Rough figures, taken from calculations and perturbed at random

We ran approximate HSE06 on Bi on Si's site next to interstitial Si in diamond cubic Si [Fd-3m] and found that its charge-state transition level (0/-1) referenced to the VBM is 0.91 eV.